crystal, symmetry, case, functional, ΔEf [eV]
Ga₃AsSe₃, Pmm2, "neutral Se vacancy, under selenium-rich conditions", ML-r²SCAN, 1.80
Al₄Pt₂La, P4₂/mnm, "neutral Al vacancy, under aluminum-rich conditions", ML-r²SCAN, 1.96
Sc₃GeCo₂, P6₃/mmc, "neutral Co vacancy, under cobalt-rich conditions", ML-r²SCAN, 0.62
SnCa₃Se₄, P4/mmm, "neutral Sn vacancy, under tin-rich conditions", ML-r²SCAN, 0.73
Sc11GeS7, Cmcm, "neutral Ge vacancy, Ge-rich", ML-r²SCAN, 3.17
La4Ga2TeAsRh2, C2/c, "neutral La vacancy, La-rich", ML-r²SCAN, 3.47
c-Na₃SbS₄, -, "neutral Na vacancy, under sodium-rich conditions", ML-r2SCAN+rVV10, 3.45
ordered Ga₀.₈₇₅In₀.₁₂₅P, F4̄3m, "neutral Ga vacancy, under gallium-rich conditions", ML-r²SCAN, 4.59